Machine-learning estimates, not calculations

[ML-predicted r2SCAN+rVV10] orthorhombic HfSi (110)/cubic Rb2S (110) stack (remark: this method failed a lab check: work of separation): ideal work of separation = 1.2 J m⁻²
[ML-predicted r2SCAN+rVV10] cubic MnSe (100)/cubic Si (100) stack: ideal work of separation = 1.37 J m⁻²
[ML-predicted r2SCAN+rVV10] rhombohedral GeTe (11-20)/orthorhombic SnS (100) stack: ideal work of separation = 0.41 J m⁻²
[ML-predicted r2SCAN+rVV10] orthorhombic Zn2SnO4 (001) [spinel (100)]/tetragonal Cu2ZnSiTe4 (001) stack: ideal work of separation = 0.96 J m⁻²